Machine-learning estimates, not calculations

With ML-r2SCAN+rVV10, we obtain for P63/mmc Mg(10-10) on F-43m SiC(110) (remark: this method failed a lab check: work of separation) an interface separation energy of 2.4 J m⁻².